Neural-network predictions for materials that may not exist

When CoTl on amorphous ZrO2 with 4.5 O/nm² between them is calculated with ML-r2SCAN (remark: a learned potential made the glass; this method failed a lab check), the eWF is 4.67 eV.
When a Cl substitutional on S in GeS₂ (I-42d, tetragonal) is calculated with ML-r²SCAN with HSE06 band edges (remark: further charges may be stable), the (+1/0) defect level above the top of the valence band is 2.09 eV.